These calculated values have been blurred a little, so none is exact.

Checked the approximate r²SCAN with HSE06 band edges p-SBH for the interface between largely disordered Pt<sub>3</sub>Zr and amorphous ZrO<sub>2</sub>, with 7 O/nm² at the interface (remark: a learned potential made the glass; doubtful) and got about 2.6 eV.
Next is a fluorite-type NiSi<sub>2</sub> (111)/fluorite-type HgF<sub>2</sub> (111) stack (remark: this method failed a lab check: a barrier's change between two metals on one substrate), where approximate r²SCAN+rVV10 with HSE06 band edges puts the p-SBH at about 3.2 eV.
As for Pm-3m ZrRu(111) on Pca21 CoAsS(010) (remark: this method failed a lab check: a barrier's change between two metals on one substrate), the p-SBH with approximate r²SCAN+rVV10 with HSE06 band edges comes out at 0.6 eV.
Next is Im-3m Ra(100) on Pca21 ZrO2(100) (remark: this method failed a lab check: a barrier's change between two metals on one substrate), where approximate r²SCAN+rVV10 with HSE06 band edges puts the p-SBH at 5.23 eV.
Q: What is the approximate r²SCAN+rVV10 with HSE06 band edges p-SBH for P63/mmc Ti3Al(10-10) on P21/c ZrO2(110) (remark: this method failed a lab check: a barrier's change between two metals on one substrate)? A: 4.3 eV.
Our approximate r²SCAN with HSE06 band edges estimate of the p-SBH for PtSi on ZnO(10-10) (remark: this method failed its lab check) is about 3.02 eV.
